{"formula": "monoclinic Cu1 Rb1 S3 Si1", "sg": "C2/m, No. 12", "case": "native S interstitial", "xc": "ML-r2SCAN+rVV10 with HSE06 band edges", "remark": "further charges may be stable", "trap level Et − Ev (0/−1) [eV]": 1.93}
{"formula": "Ca4OBr6", "sg": "P63mc", "case": "Ca migration by the interstitial mechanism, charge: 2, path: the easiest", "xc": "ML-HSE06 on a learned potential's paths", "migration energy [eV]": 1.15}
{"formula": "ScCu4Cd", "sg": "F-43m", "xc": "ML-r2SCAN", "formation energy from the elements [eV/atom]": -0.23}
{"formula": "NaAg3TiSe4", "sg": "P-43m", "xc": "ML-r2SCAN", "clamped-ion permittivity ε∞ computed with the r2SCAN functional": 5.29}
{"formula": "tetragonal Ru1 Zr4 (110) surface", "sg": "I4/m, No. 87", "xc": "ML-r2SCAN", "WF [eV]": 3.43}
{"formula": "monoclinic Cd1 Cu2 S3 Se1 Sn1", "sg": "Cm, No. 8", "xc": "ML-HSEsol", "estimated band gap [eV]": 1.01}
{"formula": "triclinic Cd1 Cs4 Hf2 O7", "sg": "P-1, No. 2", "xc": "ML-r2SCAN", "effective mass (holes) [m0]": 7.8}
{"formula": "cubic Ag1 O3 Pa1", "sg": "Pm-3m, No. 221", "xc": "ML-r2SCAN", "clamped-ion permittivity ε∞ computed with the r2SCAN functional": 5.20}